ML estimates for known or invented materials.

Compound, Space group, System, Theory, Remark, Result
ScAgAl, C2, -, ML-r2SCAN, -, formation energy -0.38 eV per atom
aluminum containing dissolved sulfur at 800 kelvin, -, -, ML-r2SCAN, -, free energy of segregation to grain boundaries -1.03 eV
P6_3/mmc molybdenum diselenide (0001) on Pnma lanthanum ferrite (110), -, -, ML-r2SCAN+rVV10, this method failed a lab check, work of separation 0.38 J/m²
Ba2B4Se13, P21/c, F on Se's site, ML-DD-RSH-CAM, further charges may be stable, transition level above valence band (+1/0) 0.93 eV